Surrogate-model predictions:

With ML-DFT (r2SCAN), we obtain for the (001) NaZr₂H surface (I-4m2, no. 119) a work function of 2.81 eV.
With ML-DFT (r2SCAN), we obtain for the (102) AuMo₂ surface (I4/mcm, no. 140) a work function of 4.47 eV.
Calculations on the (111) Mn surface (Fm-3m, no. 225) with ML-DFT (r2SCAN) yield a work function of 4.44 eV.
With ML-DFT (r2SCAN), we obtain for the (10-11) surface of NdRh3B2 (P6/mmm) a work function of 3.60 eV.
Calculations on the (110) Sn₄V₂NbY₃ surface (P-42₁m, no. 113) with ML-DFT (r2SCAN) yield a work function of 3.89 eV.
With ML-DFT (r2SCAN), we obtain for the (221) Zr₅Si surface (Cmmm, no. 65) a work function of 3.84 eV.
With ML-DFT (r2SCAN), we obtain for the (100) TcUP₂ surface (Pnma, no. 62) a work function of 4.21 eV.
Calculations on the (010) Os₂Co₈Cr₃Mn₁₅ surface (Cmmm, no. 65) with ML-DFT (r2SCAN) yield a work function of 4.43 eV.
Calculations on the (0001) surface of Ni3SnSb (P-6m2) with ML-r²SCAN+D4 yield a work function of 4.54 eV.
With ML-DFT (r2SCAN), we obtain for the (041) Nb₄Zr₃Th₃Sb₃As surface (Cmcm, no. 63) a work function of 3.51 eV.
With ML-DFT (r2SCAN), we obtain for the (11-22) surface of ZnZrCu2 (P63/mmc) a work function of 3.94 eV.
Calculations on the (111) UTi₃O₇ surface (P4/mbm, no. 127) with ML-DFT (r2SCAN) yield a work function of 3.56 eV.
With ML-DFT (r2SCAN), we obtain for the (12-3) surface of MnFe3Al (P21/c) a work function of 4.50 eV.
With ML-r²SCAN+rVV10, we obtain for the (103) surface of CaCuSb2 (P4/nmm) a work function of 4.22 eV.
Calculations on the (21-30) RuSc₂Ge₃ surface (P6₃/mmc, no. 194) with ML-DFT (r2SCAN) yield a work function of 4.01 eV.
With ML-DFT (r2SCAN), we obtain for the (100) Bi₇Y₃O₁₄ surface (Amm2, no. 38) a work function of 3.59 eV.